We used a machine-learned model to estimate what the named method would give for every value below; these are not calculations or measurements. Some random noise has been added.

With exchange and correlation described by ML-estimated HSE06, the trap binding energy (last interstitial only, all species neutral, positive if trapped) for an extra Nb atom between lattice sites attached to the vacancy-dopant cluster GaV in silicon is about 2.8 eV.
With ML-estimated HSE06, the capture energy (drop in energy on adding one neutral interstitial to the neutral cluster) for interstitial Au trapped by the vacancy-dopant cluster Zn2V in Ge (Fd-3m) is 4.0 eV.
ML-estimated HSE06 neutral-pair binding energy (positive when the pair is more stable than its separate neutral parts) for a single Ag interstitial adjacent to substitutional Se on the Ge site in SiGe: about 0.8 eV.
[ML-estimated HSE06] The neutral-pair binding energy for Si containing one Re atom in place of a host Si atom and H on the Si sublattice as nearest neighbours is 2.20 eV.
If ML-estimated HSE06 is used for interstitial C adjacent to Mg on the Si sublattice in SiGe, ordered as zinc blende (the real alloy is random), the resulting complex binding energy (sum of the two neutral formation energies minus that of the neutral pair) is about 0.8 eV.
Here the pairwise binding energy for the nearest-neighbour configuration of one Ta atom in place of a host Si atom and substitutional Hf on the Ge site in SiGe, ordered as zinc blende (the real alloy is random) (remark: all defects neutral) is given by ML-estimated HSE06 as 2.09 eV.
We consider substitutional Na on the Si site and one Au atom in place of a host Si atom in adjacent positions in the SiGe, ordered as zinc blende (the real alloy is random) lattice, for which the ML-estimated HSE06 neutral-pair binding energy (positive when the pair is more stable than its separate neutral parts) is 0.97 eV.
ML-estimated HSE06 binding energy for the Zn interstitial and the Se-on-Si substitution on neighbouring sites in SiGe, ordered as zinc blende (the real alloy is random) (remark: all defects neutral): 1.54 eV.
Checked the ML-estimated HSE06 interstitial binding energy (relative to the existing neutral cluster and a distant neutral interstitial, positive if bound) for the defect in Si (Fd-3m) made by adding an interstitial Na atom to a vacancy with three As on neighbouring lattice sites and got 2.3 eV.
